# Surrogate-model predictions

* orthorhombic Sr3Al5AgAu intermetallic [Imm2]: ML-DFT (r2SCAN) elastic constant (C66) 33.9 GPa
* triclinic BiHP4O12 [P-1]: ML-DFT (r2SCAN) elastic constant (C66) 26.2 GPa
* triclinic MgIn2TeSe3 [P1]: ML-r²SCAN+rVV10 elastic constant (C66) 22.0 GPa
* tetragonal MgCuRh6 intermetallic [P4/mmm]: ML-DFT (r2SCAN) elastic constant (C66) 111.7 GPa
* Rb8Se35S5 [C2/m]: ML-DFT (r2SCAN) elastic constant (C66) 6.2 GPa
* tetragonal calcium rhodium tantalum telluride (Ca2Rh4TaTe3) [P-4m2]: ML-DFT (r2SCAN) elastic constant (C66) 41.7 GPa
* La2GaO2Cl [C2/c]: ML-r²SCAN+rVV10 elastic constant (C66) 33.0 GPa
* triclinic Ba2CaAu3Bi4 intermetallic [P1]: ML-r²SCAN+rVV10 elastic constant (C66) 20.9 GPa